NbW on an a-ZrO2 substrate by ML-r2SCAN (remark: a learned potential made the glass; this method failed a lab check) => effective workfunction Φ_eff 3.93 eV
crystalline MoScC2 on an a-HfO2 substrate, with 4.5 interfacial O atoms per nm² by ML-r2SCAN (remark: a learned potential made the glass; this method failed a lab check) => effective workfunction Φ_eff 3.79 eV
Al3Pt on an a-Al2O3 substrate by ML-r2SCAN (remark: a learned potential made the glass; this method failed a lab check) => effective workfunction Φ_eff 3.68 eV
MoSi on an a-HfSiO4 substrate by ML-r2SCAN (remark: a learned potential made the glass; this method failed a lab check) => effective workfunction Φ_eff 4.39 eV
crystalline Ir3Cu on an a-ZrO2 substrate by ML-r2SCAN (remark: a learned potential made the glass; this method failed a lab check) => effective workfunction Φ_eff 4.87 eV
Ni3Al on an a-ZrO2 substrate by ML-r2SCAN (remark: a learned potential made the glass; this method failed a lab check) => effective workfunction Φ_eff 4.17 eV
Ir3Tc on amorphous Al2O3 by ML-r2SCAN (remark: a learned potential made the glass; this method failed a lab check) => effective workfunction Φ_eff 4.84 eV
crystalline Ti3Zr on an a-HfSiO4 substrate, with 2 interfacial O atoms per nm² by ML-r2SCAN (remark: a learned potential made the glass; this method failed a lab check) => effective workfunction Φ_eff 3.88 eV
Mn3Zr on an a-HfO2 substrate, with 4.5 interfacial O atoms per nm² by ML-r2SCAN (remark: a learned potential made the glass; this method failed a lab check) => effective workfunction Φ_eff 3.88 eV
crystalline SiYC2 on an a-Al2O3 substrate, with 4.5 interfacial O atoms per nm² by ML-r2SCAN (remark: a learned potential made the glass; this method failed a lab check) => effective workfunction Φ_eff 3.66 eV
Mo3Ta on amorphous ZrO2 by ML-r2SCAN (remark: a learned potential made the glass; this method failed a lab check) => effective workfunction Φ_eff 3.99 eV
largely disordered La3Cr on an a-HfSiO4 substrate, with 4.5 interfacial O atoms per nm² by ML-r2SCAN (remark: a learned potential made the glass; this method failed a lab check) => effective workfunction Φ_eff 3.59 eV
BiW on an a-ZrO2 substrate, with 4.5 interfacial O atoms per nm² by ML-r2SCAN (remark: a learned potential made the glass; this method failed a lab check) => effective workfunction Φ_eff 4.46 eV
crystalline HfMoC2 on an a-HfO2 substrate by ML-r2SCAN (remark: a learned potential made the glass; this method failed a lab check) => effective workfunction Φ_eff 4.15 eV
crystalline NbAlN2 on an a-ZrO2 substrate by ML-r2SCAN (remark: a learned potential made the glass; this method failed a lab check) => effective workfunction Φ_eff 3.84 eV
PbFe on an a-ZrO2 substrate by ML-r2SCAN (remark: a learned potential made the glass; this method failed a lab check) => effective workfunction Φ_eff 4.28 eV